Estimated by a model fitted to DFT

| formula | symmetry | case | method | result |
|---|---|---|---|---|
| rutile GeO2 | P42/mnm | nearest-neighbour pair of one Be atom in place of a host Ge atom and a single Zr atom replacing Ge | ML-HSE06 | neutral complex dissociation energy 0.45 eV |
| monoclinic ZrO2 | - | Si_O substitutional defect in the first coordination shell of N at a site normally held by O | ML-predicted HSE06 | binding energy when E_F lies at the host's own trapped hole's level -4.44 eV |
| wurtzite ZnO | P63mc | Ca on Zn's site next to interstitial F | ML-HSE06 | binding energy (Fermi level at the valence band's top) 0.4 eV |
| rhombohedral LaAlO3 | - | complex of Mo at a La site and the O vacancy | ML-estimated HSE06 | binding energy (positive if they attract) (Fermi level at the conduction band's bottom) 0.66 eV |
| fluorite CeO2 | - | Ga occupying one Ce site paired with one H atom in an interstitial position at nearest-neighbour distance | ML-predicted HSE06 | neutral binding energy 3.39 eV |
| α-quartz SiO2 | P3221 | Fe on Si's site next to Re on Si's site | estimated HSE06 | binding energy (attraction positive) for Fe_Si(-1) + Re_Si(0) → Fe_Si–Re_Si(-1) 0.45 eV |
| zinc-blende AlAs | - | In on the Al site beside a Be atom occupying an Al site | estimated HSE06 | stabilization energy of the pair in Be_Al(-1) + In_Al(0) → Be_Al–In_Al(-1) 0.05 eV |
| α-Al2O3 | - | Lu on the Al site beside Br at an O site | surrogate HSE06 | association energy for Br_O(+1) + Lu_Al(0) → Br_O–Lu_Al(+1) 0.29 eV |
| zinc-blende InP | - | K on In's site next to Se on P's site | surrogate HSE06 | binding energy (Fermi level at mid-gap) 0.95 eV |
| CuAu-I ordered InGaAs2 | P-4m2 | Ba_Ga-V_Ga pair, an ordered alloy | surrogate HSE06 | binding energy for Ba_Ga(-1) + v_Ga(-1) → Ba_Ga–v_Ga(-2) 0.97 eV |
| ferroelectric orthorhombic HfO2 | - | Te_O-V_Hf complex | estimated HSE06 | binding energy for all-neutral constituents 6.37 eV |
| diamond-cubic Ge | Fd-3m | 1NN complex of Si substituting for Ge with Sn on the Ge sublattice | surrogate HSE06 | energy released by the reaction Si_Ge(0) + Sn_Ge(0) → Si_Ge–Sn_Ge(0) 0.01 eV |
| diamond cubic Si | Fd-3m | chromium atom at an interstitial site beside a cobalt atom at an interstitial site | ML-predicted HSE06 | binding energy for Co_i(+1) + Cr_i(+1) → Co_i–Cr_i(+2) -0.09 eV |
| wurtzite AlN | P63mc | nearest-neighbor pair of a carbon interstitial and a Sr_Al substitution | ML-estimated HSE06 | binding energy at E_F = the valence band's top 0.6 eV |
| cubic ZnTe | - | Sc at a site normally held by Zn immediately neighbouring substitutional Zr on the Zn site | ML-HSE06 | binding energy (positive if they attract) (between neutral defects) 0.24 eV |
| wurtzite GaN | P63mc | interstitial Li paired with substitutional C on the Ga site at nearest-neighbour distance | ML-predicted HSE06 | defect-pair binding energy for C_Ga(+1) + Li_i(+1) → C_Ga–Li_i(+2) 0.32 eV |